amorphous hafnium aluminum niobium oxynitride (Al/(Hf+Al+Nb) = 0.32, Nb/(Hf+Al+Nb) = 0.23, N/(N+O) = 0.41) by ML-r²SCAN+rVV10 (remark: a learned potential made the glass) -> formation energy -2.56 eV/atom
a-Ga0.49In0.27Zn0.24Ox by ML-r²SCAN+rVV10 (remark: a learned potential made the glass) -> formation energy -1.85 eV/atom
a-In0.08Ge0.4Te0.24Se0.28 by ML-r²SCAN+rVV10 (remark: a learned potential made the glass) -> formation energy -0.10 eV/atom
amorphous titanium tungsten oxynitride (W/(Ti+W) = 0.19, N/(N+O) = 0.5) by ML-r²SCAN+rVV10 (remark: a learned potential made the glass) -> formation energy -2.14 eV/atom
a-Ti0.76Nb0.24O2.12 by ML-r²SCAN+rVV10 (remark: a learned potential made the glass) -> formation energy -3.18 eV/atom
a-Si0.05C0.4O0.05H0.5 (mass density 2.218 g cm⁻³) by ML-r²SCAN+rVV10 (remark: a learned potential made the glass) -> formation energy -0.10 eV/atom
a-Sn0.13Ge0.15Te0.72 by ML-r²SCAN+rVV10 (remark: a learned potential made the glass) -> formation energy 0.02 eV/atom
a-In0.09Ge0.06Sb0.12Se0.73 by ML-r²SCAN+rVV10 (remark: a learned potential made the glass) -> formation energy -0.18 eV/atom
a-Ga0.49Ge0.13Sb0.38 by ML-r²SCAN+rVV10 (remark: a learned potential made the glass) -> formation energy 0.04 eV/atom
a-Hf0.63Ti0.22W0.15O2.15 by ML-r²SCAN+rVV10 (remark: a learned potential made the glass) -> formation energy -3.35 eV/atom
amorphous H24N26Si31B19 at 1.552 g/cm³ by ML-r²SCAN+rVV10 (remark: a learned potential made the glass) -> formation energy -0.39 eV/atom
amorphous Ni53B47 oxide by ML-r²SCAN+rVV10 (remark: a learned potential made the glass) -> formation energy -2.07 eV/atom